Machine-learning estimates, not calculations

estimated HSE06 gives a single Na interstitial as a nearest neighbour of the Sn-on-Si substitution in 4H-SiC a pair binding energy (Sn_Si(0) + Na_i(+1) → Sn_Si–Na_i(+1)) of 0.13 eV.
ML-estimated HSE06 gives a complex of one Hf atom in place of a host Ga atom and Hf substituting for Ga at nearest-neighbour separation in β-Ga2O3 a binding energy (positive if they attract) (between neutral defects) of -0.32 eV.
surrogate HSE06 predicts that a complex of Si at a site normally held by Ca and substitutional Al on the Ca site at nearest-neighbour separation in cubic CaF2 has a binding energy (positive if they attract) (Al_Ca(0) + Si_Ca(-2) → Al_Ca–Si_Ca(-2)) of 1.44 eV.
ML-predicted HSE06 gives a complex of an iron atom at an interstitial site and an extra, interstitial potassium atom in diamond (C) (remark: shallow levels aren't counted) a 0/-1 level, VBM-referenced of 5.02 eV.
ML-HSE06 gives a C_N substitution paired with Zn in place of one Al atom in wurtzite AlN (space group P63mc) (remark: shallow levels aren't counted) a transition level for +3/+2 relative to the VBM of 0.95 eV.
ML-estimated HSE06 predicts that a single Hf atom replacing Zn and Ga occupying one Te site side by side in sphalerite ZnTe has a binding energy (positive if they attract) (Fermi level at the conduction band's bottom) of 0.56 eV.
ML-estimated HSE06 gives sulfur in place of one silicon atom next to a manganese interstitial in c-Si (remark: shallow levels aren't counted) a ε(+1/0) − E_V of 1.03 eV.
ML-predicted HSE06 gives Si occupying one Hf site and substitutional Mn on the Hf site on neighbouring sites in HfO2 (space group Pca21) a pair binding energy (Mn_Hf(+1) + Si_Hf(0) → Mn_Hf–Si_Hf(+1)) of 0.53 eV.
ML-predicted HSE06 gives the F_N-Ga_i complex in wurtzite GaN (remark: shallow levels aren't counted) a +5/+3 ionization level above the VBM of 0.61 eV.
ML-estimated HSE06 gives a vacancy on the Sn site beside an I_O substitution in alpha-SnO (space group P4/nmm) (remark: shallow levels aren't counted) a transition level above valence band (0/-1) of 0.32 eV.
ML-estimated HSE06 predicts that the Cd-on-Zr substitution and Al on the Zr sublattice on neighbouring sites in baddeleyite (ZrO2) has an energy released by the reaction Al_Zr(0) + Cd_Zr(0) → Al_Zr–Cd_Zr(0) of 1.22 eV.
ML-predicted HSE06 gives a single Sn atom replacing B and Mg on the B sublattice on neighbouring sites in h-BN (space group P63/mmc) (remark: shallow levels aren't counted) a ε(+2/+1) referenced to the valence band edge of 0.44 eV.